- a-SiO2/a-HfO2 interface with P–Nb oxide interlayer (cation ratio 50:50, total cation dose 10.9×10¹⁴ cm⁻²): ML-r2SCAN (remark: a learned potential made the glass; this method failed a lab check; the HfO2 is largely crystalline) gate threshold voltage shift -0.39 V
- scandium trialuminide (111)/MnP-type platinum silicide (210) interface: ML-r2SCAN+rVV10 (remark: this method failed a lab check) work of interfacial separation per unit area 2.5 J/m²
- Ag2 Mg1 P1 S4 (space group Pmn21, No. 31), Mg-on-Ag antisite defect (Mg_Ag), in the growth limit that most favours this defect: ML-r2SCAN with HSE06 band edges (remark: further charges may be stable) defect formation energy at mid-gap 0.9 eV
- monolayer MoSSe (S side down) on Y(0001): ML-r2SCAN+rVV10 with HSE06 band edges (remark: this method failed a lab check) n-type barrier height 0.6 eV